Approximate values from a learned model for possibly hypothetical materials:

Ag2NbO3F (I4mm, #107) by ML-r2SCAN meta-GGA => electron effective mass 0.50 m_e
BaAc2BeS5 (I4/mcm, #140) by ML-r2SCAN meta-GGA => electron effective mass 0.58 m_e
I2CdSbBi (P21/m) by ML-r2SCAN+rVV10 => electron effective mass 0.268 m_e
C11H14N4O9 (P21) by ML-r2SCAN+rVV10 => electron effective mass 12.5 m_e
Na2PbCl4 (I4/mmm, #139) by ML-r2SCAN+rVV10 => electron effective mass 0.52 m_e
Cu2MnGeTe2S2 (Fmm2, #42) by ML-r2SCAN meta-GGA => electron effective mass 0.43 m_e
Ba3Y2BeZnO8 (Cc, #9) by ML-r2SCAN meta-GGA => electron effective mass 0.92 m_e
ScAlCrF5 (R-3m) by ML-r2SCAN+U+rVV10 => electron effective mass 3.0 m_e
Ca2BeCd5Te5Se3 (P-1, #2) by ML-r2SCAN+rVV10 => electron effective mass 0.217 m_e
Li2EuSiSe4 (I-42m, #121) by ML-r2SCAN meta-GGA => electron effective mass 0.50 m_e
Cs2LiScF8 (C2, #5) by ML-r2SCAN meta-GGA => electron effective mass 20.8 m_e
Ge20H18N4O12S2 (P-1, #2) by ML-r2SCAN+rVV10 => electron effective mass 2.04 m_e
SrAl2As2O7 (R32, #155) by ML-r2SCAN meta-GGA => electron effective mass 1.58 m_e
KY2MgAsO8 (P63) by ML-r2SCAN meta-GGA => electron effective mass 0.83 m_e
Mn6H13C3N3O5 (P-1, #2) by ML-r2SCAN+rVV10 => electron effective mass 1.87 m_e
Mg3Zr4NiO12 (Pc) by ML-r2SCAN+U => electron effective mass 16.0 m_e
Ba2SrTeO6 (Fm-3m, #225) by ML-r2SCAN meta-GGA => electron effective mass 0.44 m_e
PuF4 (Pnma) by ML-r2SCAN+rVV10 => electron effective mass 15.3 m_e
Rb2MnSe2S (P-1, #2) by ML-r2SCAN+rVV10 => electron effective mass 3.2 m_e
C11H7Cl2CoS (P21, #4) by ML-r2SCAN+rVV10 => electron effective mass 8.8 m_e
CaMgRh2O5 (Pnnm, #58) by ML-r2SCAN meta-GGA => electron effective mass 1.22 m_e
Sm2(CO3)3 (P-1, #2) by ML-r2SCAN meta-GGA => electron effective mass 3.8 m_e
K3Bi2ScS6 (C2/m, #12) by ML-r2SCAN meta-GGA => electron effective mass 0.75 m_e
C9H10ClF2NPd (P-1, #2) by ML-r2SCAN+rVV10 => electron effective mass 8.4 m_e
Sr3BiBr3 (P321, #150) by ML-r2SCAN+rVV10 => electron effective mass 0.44 m_e
CdSb2F12 (P-1, #2) by ML-r2SCAN+rVV10 => electron effective mass 0.69 m_e
C10H8SrCl2Zn2N2 (P21/c, #14) by ML-r2SCAN+rVV10 => electron effective mass 5.5 m_e
Na2SnP2 (Ibam, #72) by ML-r2SCAN+rVV10 => electron effective mass 0.67 m_e
In2CaUSe4 (Pmmn, #59) by ML-r2SCAN+rVV10 => electron effective mass 3.6 m_e
PrHoO2F2 (R-3m, #166) by ML-r2SCAN meta-GGA => electron effective mass 1.43 m_e
SrSeO4 (Pnma, #62) by ML-r2SCAN meta-GGA => electron effective mass 0.56 m_e
CsEuMgBiH4 (P-1, #2) by ML-r2SCAN meta-GGA => electron effective mass 0.57 m_e